Rough figures, taken from calculations and perturbed at random.

Property: VBO (BiAl0.5Sc0.5O3 relative to Ba0.5Ca0.5Hf0.25Ti0.75O3); system: a BiSc0.5Al0.5O3/Ba0.5Ca0.5Hf0.25Ti0.75O3 heterostructure, coherently strained to (001)-oriented BiAl0.5Sc0.5O3; approximate dielectric-dependent hybrid with spin–orbit coupling value: about 1.2 eV.
The approximate HSE06 with spin–orbit coupling result for the VBO (Al0.4375Ga0.5625N relative to Al0.875Ga0.125N) of a Ga0.5625Al0.4375N/Ga0.125Al0.875N heterostructure, coherently strained to (0001)-oriented AlN (remark: this method failed a lab check: barrier for holes) is about 0.37 eV.
For reference, the approximate dielectric-dependent hybrid with spin–orbit coupling VBO (β-Al0.25Ga1.75O3 relative to β-Ga2O3) for a β-Ga1.75Al0.25O3/β-Ga2O3 heterostructure, coherently strained to (010)-oriented β-Al0.5Ga1.5O3 (remark: this method failed a lab check: barrier for holes) is about 0.10 eV.
When a Hg0.5Zn0.3125Mg0.1875Se/Cd0.875Mg0.125S0.25Se0.75 heterostructure, coherently strained to (110)-oriented ZnTe is treated with approximate HSE06 with spin–orbit coupling, the VBO (Hg0.5Zn0.3125Mg0.1875Se relative to Cd0.875Mg0.125S0.25Se0.75) is 0.4 eV.
The short answer is that the approximate HSE06 with spin–orbit coupling VBO (MgS0.75Te0.25 relative to Hg0.375Zn0.625Se) for a MgTe0.25S0.75/Zn0.625Hg0.375Se heterostructure, coherently strained to (001)-oriented Hg0.375Zn0.625Se is -0.45 eV.
The predicted VBO (ZnS0.4375Se0.5625 relative to AlAs0.4375P0.3125Sb0.25) for a ZnSe0.5625S0.4375/AlAs0.4375P0.3125Sb0.25 heterostructure, coherently strained to (110)-oriented Ge, using approximate HSE06 with spin–orbit coupling, is about -1.06 eV.
Property: VBO (In0.9375Al0.0625As0.125P0.5Sb0.375 relative to GaSb); system: an In0.9375Al0.0625As0.125P0.5Sb0.375/gallium antimonide heterostructure, coherently strained to (001)-oriented GaSb; approximate HSE06 with spin–orbit coupling value: about -0.47 eV.
Density functional theory with approximate HSE06 with spin–orbit coupling puts the VBO (Cd0.875Mg0.125Te relative to Hg0.625Zn0.125Mg0.25Te) for a Mg0.125Cd0.875Te/Hg0.625Zn0.125Mg0.25Te heterostructure, coherently strained to (110)-oriented CdTe at -0.1 eV.
Approximate HSE06 with spin–orbit coupling | Ge/Al0.875Ga0.125As0.6875P0.3125 on Ge(110) | VBO (Ge relative to Al0.875Ga0.125As0.6875P0.3125) | about 1.46 eV
Within the approximate HSE06 with spin–orbit coupling approximation, the VBO (MgTe relative to CdSe0.5Te0.5) for a magnesium telluride/CdTe0.5Se0.5 heterostructure, coherently strained to (001)-oriented CdTe takes the value -0.2 eV.
For reference, the approximate HSE06 with spin–orbit coupling VBO (In0.5Al0.5As0.4375Sb0.5625 relative to GaSb) for In0.5Al0.5As0.4375Sb0.5625/GaSb on GaSb(001) is about -0.27 eV.
Turning to an Al0.375In0.625P/Al0.1875Ga0.8125As0.875P0.125 heterostructure, coherently strained to (001)-oriented GaAs, the approximate HSE06 with spin–orbit coupling VBO (In0.625Al0.375P relative to Al0.1875Ga0.8125As0.875P0.125) amounts to -0.57 eV.
